Estimates from a network trained on simulations for materials that may not exist

* BaAg5(10-10)/WSi2(001) interface: ML-r2SCAN+rVV10 (remark: this method failed a lab check) work of separation 2.0 J/m²